Output of a DFT surrogate for materials that may not exist (not first-principles results):

crystal & space group & method & reflectance at the dip minimum [%] \\
\hline
CrNiGa & P63/mmc & ML-r2SCAN & 44.4 \\